# Neural-network predictions for known or invented materials

| formula | symmetry | method | remark | top optical phonon [cm-1] |
|---|---|---|---|---|
| GaMo₄Te₄Se₄ | F-43m | ML-r2SCAN meta-GGA | without LO-TO splitting | 315 |